Machine-learning estimates for known or invented materials.

We ran ML-HSE06 + SOC on In0.375Ga0.625As0.4375P0.5625/In0.9375Al0.0625As0.9375P0.0625 on InP(001) (remark: this method failed a lab check) and found that its E_v(In0.375Ga0.625As0.4375P0.5625) - E_v(In0.9375Al0.0625As0.9375P0.0625) is -0.14 eV.
When orthorhombic Rb3U3Ta2Rh3S14 [Cmcm] is calculated with ML-r2SCAN+rVV10, the plasma frequency ω_p is 0.78 eV.
We ran ML-DFT-r2SCAN on hexagonal Ba2TiSn10O24 [P63mc] and found that its conduction-band effective mass is 0.35 m_e.
We ran ML-DFT-r2SCAN on the orthorhombic Y2ZrN3(110) surface [Immm] and found that its WF is 1.64 eV.
When orthorhombic RbNbN2 [Pbca] is calculated with ML-DFT-r2SCAN, the conduction-band effective mass is 0.99 m_e.
We ran ML-r2SCAN+rVV10 on a-Al14.4La11.5Ta10.1O64 (remark: a learned potential made the glass) and found that its mass density (ρ) is 5.97 g/cm³.
When the orthorhombic La5Pt4(101) surface [Pnma] is calculated with ML-DFT-r2SCAN, the WF is 2.77 eV.
When a-Si–Ta–Y–O–N (19 at.% Si, 9 at.% Ta, 5.3 at.% Y, 62.6 at.% O and 4 at.% N) is calculated with ML-DFT-HSE06 (remark: a learned potential made the glass), the predicted band gap E_g including band-tail states is 4.55 eV.
When Co3Al/a-Al2O3, interfacial oxygen 7 nm⁻² is calculated with ML-DFT-r2SCAN (remark: a learned potential made the glass), the rigid work of separation is 2.72 J m⁻².
When Nb2MoO6 [P42/mnm] is calculated with ML-r2SCAN+rVV10, the predicted band-gap energy is 0.00 eV.
We ran ML-DFT-r2SCAN on monoclinic Ba3Y4Ti5O19 [C2/c] (remark: without LO-TO splitting) and found that its top zone-centre optical mode is 807 1/cm.
We ran ML-RPBE on the tetragonal LaY3FeSb12Ru4(110) surface [I4mm] and found that its RPBE ΔE_ads(*N) is 0.11 eV.
When Cl_S in tetragonal MgS4 [P41212] (in the growth regime where the defect forms most readily) is calculated with ML-r2SCAN with HSE06 band edges (remark: further charges may be stable), the defect formation energy E^f for a mid-gap Fermi level is 1.21 eV.
When Na_Nb in monoclinic Na7Nb6CuSe4S9 [Cm] is calculated with ML-DFT-HSE06 (remark: further charges may be stable), the E(+/0) - E_VBM is 0.10 eV.
When rhombohedral Hf5Ti4Zn3N14 [R-3] is calculated with ML-r2SCAN, quasi-harmonic to first order, the r²SCAN orientation-averaged coefficient of linear thermal expansion at 300 K is 8.2 10⁻⁶/K.
When a-Ga23.8Zn11.5Mg8.8O55.9 is calculated with ML-r2SCAN+rVV10 (remark: a learned potential made the glass), the mass density (ρ) is 4.86 g/cm³.
When Be_Ge in tetragonal Ag2BeGeS4 [I-4] is calculated with ML-DD-RSH-CAM (remark: further charges may be stable), the E(0/-) - E_VBM is 0.78 eV.
We ran ML-DFT-r2SCAN on the rhombohedral BaIn2MnHPO2F2(11-20) surface [R3m] and found that its E_vac − E_VBM is 4.15 eV.
When hexagonal Hf(0001) deposited on cubic KCl(100), lattice match 2 is calculated with ML-r2SCAN+rVV10 with HSE06 band edges (remark: this method failed a lab check), the n-type Schottky barrier is 1.33 eV.
When the In0.0625Al0.9375As0.3125Sb0.6875/Ga0.875Al0.125Sb interface on a (001) InP0.625Sb0.375 substrate is calculated with ML-HSE06 + SOC (remark: this method failed a lab check), the E_v(In0.0625Al0.9375As0.3125Sb0.6875) - E_v(Al0.125Ga0.875Sb) is -0.47 eV.
When rhombohedral K2SrBe2F8 [R-3m] is calculated with ML-DFT-HSE06, the electronic dielectric constant is 1.98.
We ran ML-r2SCAN+rVV10 with HSE06 band edges on Li_Cd in orthorhombic CdSnAsP [I212121] (in the growth regime where the defect forms most readily) (remark: further charges may be stable) and found that its defect formation energy E^f for a mid-gap Fermi level is 0.66 eV.
When the (210) surface of CaMgRh2O5 [Pnma] is calculated with ML-r2SCAN+rVV10, the E_vac − E_VBM is 4.35 eV.
When the hexagonal Mo3N2(10-10) surface [P63/mcm] is calculated with ML-DFT-r2SCAN, the surface energy σ is 2.60 J m⁻².
When amorphous Ti48Nb34Ga18 oxide is calculated with ML-DFT-r2SCAN (remark: a learned potential made the glass), the dielectric constant κ (static) is 23.6.
When orthorhombic PdRhO3 [Cmmm] is calculated with ML-DFT-r2SCAN, the predicted band-gap energy is 0.00 eV.
When the tetragonal YPaOs(001) surface [P4/nmm] is calculated with ML-DFT-r2SCAN, the WF is 2.97 eV.
We ran ML-HSE06 + SOC on the Sn/Ge0.15625Si0.84375 interface on a (001) Si0.25Ge0.75 substrate (remark: this method failed a lab check) and found that its E_v(Sn) - E_v(Si0.84375Ge0.15625) is 0.72 eV.
We ran an ML model of an optimally tuned hybrid with spin-orbit coupling on GaAl2Se3 [C2/m] and found that its predicted band-gap energy is 2.88 eV.
We ran ML-DFT-r2SCAN on V_C[0] in trigonal Mn2AlC [P-3m1] (in the carbon-rich limit) and found that its ΔE_f is 0.49 eV.
We ran ML-DD-r2SCANH with spin-orbit coupling on CuH40C22N4O12 [I-42d] and found that its predicted band-gap energy is 6.10 eV.
We ran ML-DFT-r2SCAN on hexagonal CaP [P-6m2] and found that its electronic dielectric constant is 7.43.